Typical ML-estimated E_g of NaCa0.99Pb0.01O2: 3.9 eV
Typical ML-estimated formation energy of Ba$_2$O$_7$Ta$_2$: -3.32 eV/at.